# Predictions of a model fitted to DFT for known or invented materials (not first-principles results)

With ML-r²SCAN, we obtain for the (10-10) surface plane of Bi₃(TeS₆)(GaS₃) (space group P6₃) (from the bulk band edges) an ionization energy of 5.82 eV. Calculations on Ba2Cr7O14 (space group Pmm2) with ML-r2SCAN+rVV10 yield a modulus of rigidity of 59 GPa. With ML-r2SCAN+rVV10, we obtain for a stack of two AgTe monolayers (remark: this method failed a lab check) a work of adhesion (Wad) of 0.366 J m-2. With ML-r2SCAN+rVV10, we obtain for a film of hexagonal MoC(11-20) on bcc V(110), lattice match 2 (remark: this method failed a lab check) an ideal work of separation (W_sep) of 5.93 J m-2.